Estimates, from a fitted model

Table. ML-estimated energy gap [electronvolts].
SnInS$_{3}$ = 1.44
Mg5In4Te4S7 = 2.49
Ca3BPO7 (P63mc) = 6.54
Tb$_{2}$Ti$_{2}$O$_{6.79}$N$_{0.21}$ = 3.21
CuCrO$_{3}$F$_{2}$ = 1.96
Dy$_{3}$Sc$_{5}$V$_{8}$O$_{32}$ = 3.46
Rb$_{3}$AlP$_{2}$ = 1.58
Cu$_{3}$NbS$_{1.64}$Se$_{2.36}$ = 2.21
HgBr0.03Cl0.97 = 3.40
MgCd$_{2}$As$_{2}$ = 0.64
Na$_{0.5}$K$_{0.5}$InSnTe$_{4}$ = 1.18
Li2ZrSeO6 = 4.15
La$_{3}$CuGeSe$_{6.58}$Nb$_{0.42}$ = 1.65
CsMgSb = 1.02
LaTlSiS$_{4}$ = 3.06
Cd$_{5}$Fe$_{2.7}$Al$_{0.3}$O$_{9}$F = 2.44
BaInSe$_{3}$ = 2.05
Eu$_{2}$SiAg$_{2}$Se$_{6}$ = 1.44
KYSiS$_{4}$ = 3.63
Fe$_{0.9}$Co$_{0.1}$Br$_{2}$ = 3.89
Na$_{0.31}$K$_{0.69}$AsSe$_{2}$ (Cc) = 1.88
Co₂CuB₀.₄Ga₁.₆O₆ = 2.41
LuNbAg$_{2}$SO$_{4}$ = 2.32
Be$_{2}$Sm$_{2}$O$_{5}$ = 5.72
PbGe0.9W0.1O4 = 2.52
GaBiW$_{0.61}$Te$_{0.39}$O$_{6}$ = 3.26
Mg$_{0.92}$Ba$_{0.08}$Se = 3.83
Hf$_{0.19}$Zr$_{0.81}$Se$_{2}$ = 1.01
Dy$_{2}$Te$_{2}$CuMo$_{2}$O$_{14}$ (P$\bar{1}$) = 2.53
MoSe$_{1.69}$Te$_{0.31}$ = 1.45
C$_{0.75}$B$_{0.25}$ = 1.62
PtNO$_{2}$ = 1.63